Machine-learning estimates, not calculations

According to ML-estimated HSE06 hybrid DFT, Sc on La's site next to interstitial K in hexagonal La2O3 (P-3m1) has an association energy (E_F at the CBM, positive means attraction) of 0.34 eV.
At the estimated HSE06 hybrid DFT level, the sulfur–gallium complex (S(Se)–Ga(W)) in 2H-WSe2 shows an association energy (neutral pair from neutral constituents, positive means attraction) of 0.17 eV.